Machine-learning estimates, not calculations

Crystal  Symmetry  System  Method  Remark  Result
tetragonal GeO2  P42/mnm, no. 136  vanadium interstitial migration, rutile, charge state +2  ML-HSE  -  migration barrier 1.33 eV
3C-SiC  -  Cl_C substitution paired with an I_C substitution  ML-predicted HSE06  -  binding energy (attraction positive) for Cl_C(+3) + I_C(+3) → Cl_C–I_C(+6) -3.04 eV
fluorite CaF2  -  complex of Zn in place of one Ca atom and a K_i interstitial  ML-estimated HSE06  shallow levels aren't counted  ε(+1/-1) − E_V 7.53 eV
Y2O3  -  interstitial Cl [-1], bixbyite  ML-r2SCAN  -  migration barrier 1.54 eV
crystalline InGaZnO4, with Ga and Zn ordered in rows  -  Re interstitial in the +2 charge state  ML-r2SCAN  -  long-range migration barrier 1.2 eV
θ-Al2O3  C2/m  La_Al-Cl_i pair  surrogate HSE06  -  energy released by the reaction La_Al(0) + Cl_i(0) → La_Al–Cl_i(0) 0.55 eV
2H-WS2  P63/mmc  substitutional As on the S site directly beside Cr at an interstitial site  surrogate HSE06  -  neutral complex dissociation energy 1.77 eV
zinc-blende InP  -  Si on In's site next to interstitial Cl  estimated HSE06  -  binding energy associated with Si_In(+1) + Cl_i(-1) → Si_In–Cl_i(0) 0.63 eV
BN  F-43m  scandium substituting for boron paired with a missing nitrogen atom  ML-estimated HSE06  -  binding energy for E_F pinned at mid-gap 2 eV
GaN  -  Mo on Ga moving with a neighbouring V_Ga in charge state -2, wurtzite  ML-estimated HSE06  -  long-range migration barrier 2.84 eV
ferroelectric orthorhombic HfO2  -  manganese at the hafnium position paired with a vanadium interstitial defect  ML-predicted HSE06  -  binding energy (positive if they attract) (Mn_Hf(0) + vanadium_i(+3) → Mn_Hf–vanadium_i(+3)) 0.42 eV
wurtzite ZnO  P63mc  substitutional Sn on the Zn sublattice beside Sb substituting for Zn  ML-estimated HSE06  shallow levels aren't counted  energy of the +2/+1 transition above the valence band top 2.11 eV
sinoite (Si2N2O)  -  Hf_Si-O_N pair  ML-HSE06  -  binding energy (positive if they attract) (Hf_Si(-2) + O_N(-1) → Hf_Si–O_N(-3)) 1.28 eV
zinc-blende GaAs  -  complex of an As_Ga substitution and a missing As atom  surrogate HSE06  -  binding energy (positive if they attract) (Fermi level at the valence band's top) 0.34 eV
wurtzite AlN  P63mc  Ta_Al substitutional defect in the first coordination shell of one Na atom in place of a host Al atom  ML-estimated HSE06  -  fixed-charge binding energy (q = +2) 0.62 eV
wurtzite BeO  P63mc  C on the O sublattice and a single Hf atom replacing Be on neighbouring sites  estimated HSE06  -  binding energy (positive if they attract) (C_O(+2) + Hf_Be(+2) → C_O–Hf_Be(+4)) -1.31 eV
A-La2O3  -  nearest-neighbour configuration of the C_La substitutional defect and substitutional O on the La site  surrogate HSE06  -  reaction energy gain for C_La(+1) + O_La(+2) → C_La–O_La(+3) 1.06 eV
HfSiO4  -  diffusing Ta interstitials with charge +4, zircon-type  ML-estimated r2SCAN  -  activation energy for migration 0.86 eV
monoclinic ZrO2  P21/c  interstitial F with P at a site normally held by Zr as its nearest neighbour  ML-HSE06  shallow levels aren't counted  0/-2 ionization level above the VBM 4.34 eV
bixbyite In2O3  Ia-3  nearest-neighbour pair of a single Ca atom replacing In and Si occupying one O site  surrogate HSE06  -  association energy for Ca_In(-1) + Si_O(+4) → Ca_In–Si_O(+3) 2.22 eV
Ge  -  +2 state of W on interstitial sites, diamond-cubic  estimated HSE06  -  activation energy for migration 1.24 eV
α-quartz SiO2  -  interstitial K next to interstitial Li  surrogate HSE06  shallow levels aren't counted  thermodynamic charge transition level (+2/0) from the valence band 5.03 eV
ZnSe  F-43m  tellurium migration by the interstitial mechanism, zinc-blende, charge +1  estimated r2SCAN  -  migration barrier 0.66 eV
YOF  R-3m  Mn atom at an interstitial site, q = +2, rhombohedral  ML-r2SCAN  -  hopping barrier for long-range diffusion 2.04 eV
silicon  -  interstitial O paired with interstitial O  ML-estimated HSE06  -  binding energy associated with O_i(0) + O_i(0) → O_i–O_i(0) 0.64 eV
tetragonal SrTiO3  I4/mcm  Be atom at an interstitial site beside Mg at a Ti site  surrogate HSE06  -  binding energy (positive if they attract) (Mg_Ti(0) + Be_i(+2) → Mg_Ti–Be_i(+2)) 0.18 eV
GaP  F-43m  As migration by the vacancy mechanism, zinc-blende, on P's site, paired with a vacancy of P, charge +1  estimated r2SCAN  -  diffusion barrier 2.8 eV
Sc2O3  Ia-3  vacancy-mediated Na diffusion, bixbyite, on Sc's site, paired with a vacancy of Sc, charge -5  surrogate r2SCAN  -  hopping barrier for long-range diffusion 2.38 eV
In0.5Ga0.5As, with In and Ga in alternate (001) planes (the real alloy is mostly random)  -  complex of substitutional carbon on the gallium sublattice and oxygen at an arsenic site  ML-estimated HSE06  -  binding energy (positive if they attract) (C_Ga(+1) + O_As(+1) + e⁻ → C_Ga–O_As(+1)) 0.62 eV
2H-MoS2  P63/mmc  B occupying one Mo site paired with the As-on-Mo substitution at nearest-neighbour distance  ML-estimated HSE06  -  reaction energy gain for As_Mo(0) + B_Mo(0) → As_Mo–B_Mo(0) 0.71 eV
rutile SnO2  P42/mnm  C atom occupying an O site next to Na substituting for Sn  ML-estimated HSE06  -  E_B (neutral) 7.57 eV
diamond (C)  -  one N atom in an interstitial position immediately neighbouring a vacant C site  estimated HSE06  shallow levels aren't counted  0/-1 level below the conduction band minimum 2.66 eV